ML estimates for known or invented materials (not simulated directly).

Within ML-r²SCAN with HSE06 band edges, the Nb6C5/InGaAs2(001) interface (remark: this method failed a lab check) is found to have a φ_Bn of -0.18 eV.

Within ML-r²SCAN+rVV10 with HSE06 band edges, 1L hafnium disulfide contacted by thallium(0001) (remark: this method failed a lab check) is found to have a φ_Bn of 0.23 eV.

Within ML-r²SCAN+U, Ag2Ba2O5 (Pna2_1, orthorhombic) is found to have a CBM effective mass of 4.1 mₑ.

Ti4Sc2O9 (Cc, monoclinic) was studied in ML-r²SCAN+U (remark: without LO-TO splitting), where its top zone-centre optical mode equals 687 1/cm.

Within ML-r2SCAN meta-GGA, AgYSrF6 (P-31c, trigonal) is found to have a CBM effective mass of 0.65 mₑ.

NH3 (P2_13, cubic) was studied in ML-r²SCAN+rVV10 (remark: without LO-TO splitting), where its top zone-centre optical mode equals 3507 1/cm.

bilayer V2PdSe6 was studied in ML-r²SCAN+rVV10 (remark: this method failed a lab check), where its interlayer separation energy equals 0.378 J m⁻².

a-SiO2-Ta2O5 (27.4 mol% Ta2O5, balance SiO2) was studied in ML-r2SCAN meta-GGA (remark: a learned potential made the glass), where its ΔE_f equals -2.92 eV per atom.